Crystal; Space group; System; Theory; Remark; Result
tetragonal Mn4CoBi2; I4/mcm; -; ML-r²SCAN, from the Fermi surface; -; mean plasma frequency 2.61 eV
triclinic Mg3PdFe3Al2; P-1; -; ML-r2SCAN; -; E_f -0.16 eV atom⁻¹
GaSb0.6875As0.3125/In0.375Al0.5Ga0.125As heterojunction, coherently strained to (001)-oriented InSb; -; -; ML-HSE06 with spin–orbit coupling; this method failed a lab check; ΔEc (In0.375Al0.5Ga0.125As relative to GaAs0.3125Sb0.6875) 0.10 eV
tetragonal ordered Ga0.5Al0.5Sb; P-4m2; aluminum vacancy hopping, ion charge: 3, path: the easiest; ML-r²SCAN+rVV10 on a learned potential's paths; -; activation energy for migration 1.76 eV
KAsO3; R-3; -; ML-r2SCAN; -; clamped-ion permittivity ε∞ computed with the r2SCAN functional 3.01
amorphous In56Ga20Sn12Sr12 oxide; -; -; ML-r²SCAN+rVV10; a learned potential made the glass; Young's modulus (Y) 101 GPa
monoclinic Cr5Co20Si9Ni3; Cm; V_Ni⁰, Ni-rich; ML-r2SCAN; -; E_form 0.84 eV
hexagonal Zr; P6/mmm; dilute solid solution of manganese; ML-r2SCAN; -; solution enthalpy referenced to the pure solute element 0.37 eV
trigonal Sc2Ag4SiRh(10-12) surface; P-3m1; -; ML-r2SCAN; -; E_vac − EF 4.00 eV
trigonal U2Cl2ReBr3; P3m1; -; ML-r²SCAN+rVV10; -; electron effective mass m* 4.3 m_e
tetragonal CaHgTi2O6; P42212; V_Ti⁰, Ti-rich; ML-r2SCAN; -; E_form 13.46 eV
orthorhombic Sc2CrRu3(131) surface; Cmmm; -; ML-r2SCAN; -; E_vac − EF 4.14 eV
Mo3Ge(100) on top of NaBr(100); -; -; ML-r²SCAN+rVV10 with HSE06 band edges; this method failed a lab check; n-type barrier height 1.32 eV
orthorhombic ScAg6Zn5; Cmmm; -; ML-r2SCAN; -; E_f -0.09 eV atom⁻¹
orthorhombic Cs2ZnGeTe4; Fddd; temperature: 300; ML-r²SCAN+rVV10; -; isotope-pure κph at T = 300 K, averaged over directions (BTE, r2SCAN) 0.39 W/m-K
rhombohedral Rh2Ge3Se3; R-3; Cl_Se; ML-HSE06; further charges may be stable; trap level Et − Ev (+/0) 0.89 eV